Estimates for ideal, clean interfaces

rhombohedral As (0001) on a B2 TiTc (111) substrate / ML-estimated r2SCAN+rVV10 / W_sep: 2.84 J m-2
tetragonal TiAl3 (001) on a tetragonal ZrH2 (112) substrate / ML-estimated r2SCAN+rVV10 / W_sep: 2.47 J m-2
hexagonal WSe2 (0001) on a tetragonal LaOF (001) substrate / ML-estimated r2SCAN+rVV10 / W_sep: 0.28 J m-2
rhombohedral MoS2 (0001) on a benitoite-type BaTiSi3O9 (0001) substrate / ML-estimated r2SCAN+rVV10 / W_sep: 0.35 J m-2
cubic LuMg (111) on a cubic YMg (100) substrate / ML-estimated r2SCAN+rVV10 / W_sep: 1.89 J m-2
rhombohedral NaTlO2 (10-14) on a cubic K2SnCl6 (110) substrate / ML-estimated r2SCAN+rVV10 / W_sep: 0.23 J m-2
tetragonal CuMnAs (100) on a tetragonal AlInAs2 (100) [zincblende (110)] substrate / ML-estimated r2SCAN+rVV10 (remark: this method failed a lab check: work of separation) / W_sep: 1.2 J m-2
P42/mnm TaO2(100) on P42/mnm MoO2(001) / ML-estimated r2SCAN+rVV10 / W_sep: 1.4 J m-2
cubic Nb3Ge (111) on a hexagonal WS2 (0001) substrate / ML-estimated r2SCAN+rVV10 (remark: this method failed a lab check: work of separation) / W_sep: 1.17 J m-2
orthorhombic Nb2C (201) on a CsCl-type NdZn (110) substrate / ML-estimated r2SCAN+rVV10 / W_sep: 3.02 J m-2
Pm-3m FeCo(110) on Pm-3m BaZrO3(110) / ML-estimated r2SCAN+rVV10 (remark: this method failed a lab check: work of separation) / W_sep: 1.6 J m-2
monoclinic CuAl (001) on a tetragonal CoGa3 (100) substrate / ML-estimated r2SCAN+rVV10 / W_sep: 2.7 J m-2
cubic HfC (100) on a rhombohedral Ni3C (10-14) substrate / ML-estimated r2SCAN+rVV10 / W_sep: 3.43 J m-2
δ-NbN (100) on a tetragonal Ca2ZnN2 (001) substrate / ML-estimated r2SCAN+rVV10 (remark: this method failed a lab check: work of separation) / W_sep: 1.39 J m-2
rock-salt InTe (111) on a tetragonal SrMoO4 (112) substrate / ML-estimated r2SCAN+rVV10 (remark: this method failed a lab check: work of separation) / W_sep: 0.46 J m-2
hexagonal Ti (0001) on a cubic ZnSe (110) substrate / ML-estimated r2SCAN+rVV10 (remark: this method failed a lab check: work of separation) / W_sep: 2.32 J m-2